Learned estimates of DFT results for real and hypothetical materials (not simulated directly)

Calculations on CsTe(C$_2$O$_4$)$_2$·2H$_2$O in C2/m with ML-r2SCAN+U yield an effective mass of electrons of 5.7 m₀. Calculations on TiBaO$_4$ in Fddd with ML-r²SCAN yield an effective mass of electrons of 1.94 m₀. Calculations on Rb4LaSb3S8 in R-3m with ML-r2SCAN+rVV10 yield an effective mass of electrons of 0.37 m₀. With ML-r²SCAN, we obtain for CaBa$_2$O$_3$ in Immm an effective mass of electrons of 0.56 m₀.